# ML estimates for materials that may not exist

[ML-DFT-r2SCAN] MgRh₃P₂ [#74], Rh_P + P_Rh antisite pair, charge: 0: energy cost of swapping two nearby atoms = 2.92 eV
[ML-DFT-r2SCAN] FeGa5 [I4/mcm], Fe and Ga on each other's sites, charge: 0: energy cost of swapping two nearby atoms = 0.75 eV
[ML-DFT-r2SCAN] Ta₄MnGe [#124], Mn_Ge + Ge_Mn antisite pair, charge: 0: energy cost of swapping two nearby atoms = 0.43 eV
[ML-DFT-r2SCAN] TaPt₂ [#139], Pt_Ta + Ta_Pt antisite pair, charge: 0: energy cost of swapping two nearby atoms = 2.95 eV
[ML-DFT-r2SCAN] CuSn [#194], Cu_Sn + Sn_Cu antisite pair, charge: 0: energy cost of swapping two nearby atoms = 2.03 eV
[ML-DFT-r2SCAN] Y₄ThN₅ [#139], Y_Th + Th_Y antisite pair, charge: 0: energy cost of swapping two nearby atoms = -0.34 eV
[ML-DFT-r2SCAN] SrCoGe₂P₃ [#164], P_Ge + Ge_P antisite pair, charge: 0: energy cost of swapping two nearby atoms = 0.88 eV
[ML-DFT-r2SCAN] Zr₃C₂O [#12], Zr_C + C_Zr antisite pair, charge: 0: energy cost of swapping two nearby atoms = 11.17 eV
[ML-DFT-r2SCAN] MgPbSn [#186], Pb_Sn + Sn_Pb antisite pair, charge: 0: energy cost of swapping two nearby atoms = -0.01 eV
[ML-DFT-r2SCAN] SrCuO₂ [#123], Sr_Cu + Cu_Sr antisite pair, charge: 0: energy cost of swapping two nearby atoms = 3.68 eV
[ML-DFT-r2SCAN] Rh5GaSn2 [Pbam], Sn and Rh on each other's sites, charge: 0: energy cost of swapping two nearby atoms = 2.11 eV
[ML-DFT-r2SCAN] filled skutterudite PrRu₄Sb₁₂, Sb_Ru + Ru_Sb antisite pair, charge: 0: energy cost of swapping two nearby atoms = 3.74 eV
[ML-DFT-r2SCAN] LuAlO₃ [#229], Al_Lu + Lu_Al antisite pair, charge: 0: energy cost of swapping two nearby atoms = 3.40 eV
[ML-DFT-r2SCAN] Mg₃SnN [#123], Sn_Mg + Mg_Sn antisite pair, charge: 0: energy cost of swapping two nearby atoms = 2.23 eV
[ML-DFT-r2SCAN] InRuP [P-62m], Ru and In on each other's sites, charge: 0: energy cost of swapping two nearby atoms = 2.78 eV
[ML-DFT-r2SCAN] RuSi [#221], Ru_Si + Si_Ru antisite pair, charge: 0: energy cost of swapping two nearby atoms = 3.96 eV
[ML-r2SCAN+U] Li₈CoO₆ [#185], Li_Co + Co_Li antisite pair, charge: 0: energy cost of swapping two nearby atoms = 1.51 eV
[ML-DFT-r2SCAN] La₁₂Ir₉Pd₃Pt₄Au₈ [#189], Pd_Au + Au_Pd antisite pair, charge: 0: energy cost of swapping two nearby atoms = 0.01 eV
[ML-DFT-r2SCAN] CaSr₃(CO₃)₄ [#15], Ca_Sr + Sr_Ca antisite pair, charge: 0: energy cost of swapping two nearby atoms = 0.24 eV
[ML-DFT-r2SCAN] Y₆Ge₃TeS₂ [#12], Ge_Y + Y_Ge antisite pair, charge: 0: energy cost of swapping two nearby atoms = 7.39 eV
[ML-DFT-r2SCAN] CaAl₂Ge₂ [#164], Al_Ca + Ca_Al antisite pair, charge: 0: energy cost of swapping two nearby atoms = 2.92 eV
[ML-DFT-r2SCAN] Sr₄Al₆CrO₁₆ [#119], Al_Cr + Cr_Al antisite pair, charge: 0: energy cost of swapping two nearby atoms = 1.45 eV
[ML-DFT-r2SCAN] Hf₃Ni₈Cu [#160], Cu_Hf + Hf_Cu antisite pair, charge: 0: energy cost of swapping two nearby atoms = 0.35 eV
[ML-r2SCAN+U] FrMnGaF6 [Imma], Mn and Ga on each other's sites, charge: 0: energy cost of swapping two nearby atoms = 1.08 eV